According to ML-r2SCAN, Lu2GaSb [Amm2, no. 38] has a spectral width of the indefinite-permittivity range of 0.00 eV.
At the ML-r2SCAN level, ScRhSi3 [Cmmm] shows a spectral width of the indefinite-permittivity range of 0.00 eV.